Surrogate-model predictions

[ML-r2SCAN+rVV10] Mo (111)/Sb2Te (0001): interface separation energy = 2.8 J/m²
[ML-r2SCAN+rVV10] HfSe3 (001)/cubic GaN (110): interface separation energy = 0.4 J/m²
[ML-r2SCAN+rVV10] P213 PdGa(110) on C2/m TiO(20-1): interface separation energy = 2.3 J/m²
[ML-r2SCAN+rVV10] TiAl (110)/Sc3InN (100): interface separation energy = 2.4 J/m²
[ML-r2SCAN+rVV10] Fd-3m MgAl2O4(110) on Pnma LaGaO3(001): interface separation energy = 2.8 J/m²
[ML-r2SCAN+rVV10] MgBr2 (0001)/InGaO3 (0001): interface separation energy = 0.2 J/m²
[ML-r2SCAN+rVV10] TiSi (110)/TmMg (100): interface separation energy = 2.9 J/m²
[ML-r2SCAN+rVV10] Ni (100)/GaSb (110) (remark: this method failed a lab check: work of separation): interface separation energy = 2.5 J/m²
[ML-r2SCAN+rVV10] Ce (111) on top of N-terminated Ti3AlN (001) (antiperovskite structure) (remark: this method has passed no lab check, and failed one on pairs that react): work of interfacial separation per unit area = 2.5 J/m²
[ML-r2SCAN+rVV10] Cu2HgGeS4 (103)/tetragonal BaTiO3 (110): interface separation energy = 0.7 J/m²
[ML-r2SCAN+rVV10] Re (0001)/TiSe (10-10): interface separation energy = 2.8 J/m²
[ML-r2SCAN+rVV10] NbPd3 (001)/hexagonal NbN (10-12): interface separation energy = 4.2 J/m²
[ML-r2SCAN+rVV10] YCuS2 (100)/BiOI (001): interface separation energy = 0.3 J/m²
[ML-r2SCAN+rVV10] Ca (001) on top of N-terminated TaN (11−21) (ε-TaN structure) (remark: this method has passed no lab check, and failed one on pairs that react): work of interfacial separation per unit area = 2.4 J/m²
[ML-r2SCAN+rVV10] La (001) on top of Pd2Si (10−11) (Fe2P structure) (remark: this method has passed no lab check, and failed one on pairs that react): work of interfacial separation per unit area = 3 J/m²
[ML-r2SCAN+rVV10] SrTl (111)/Al (111): interface separation energy = 1.4 J/m²
[ML-r2SCAN+rVV10] RbO (001)/InGaAs2 (001) [zincblende (100)]: interface separation energy = 0.4 J/m²
[ML-r2SCAN+rVV10] Al5C3N (0001)/Rb2Se (111): interface separation energy = 0.3 J/m²
[ML-r2SCAN+rVV10] Na (110) on top of SrMoO4 (001) (scheelite structure) (remark: this method failed a lab check: a work of adhesion's change between two substrates): work of interfacial separation per unit area = 0.5 J/m²
[ML-r2SCAN+rVV10] K(110) on B-ended ScB2(0001) (aluminium diboride structure) (remark: this method has passed no lab check, and failed one on pairs that react): work of interfacial separation per unit area = 1.8 J/m²
[ML-r2SCAN+rVV10] Fm-3m La(110) on P63/mmc Cd(10-11): interface separation energy = 2.1 J/m²
[ML-r2SCAN+rVV10] LaH2 (111)/WC (10-11): interface separation energy = 2.5 J/m²
[ML-r2SCAN+rVV10] P6222 TaGe2(10-11) on Pna21 ZnSiN2(010) (remark: this method failed a lab check: work of separation): interface separation energy = 2 J/m²
[ML-r2SCAN+rVV10] YB2 (10-11)/AlF3 (0001) (remark: this method failed a lab check: work of separation): interface separation energy = 1.3 J/m²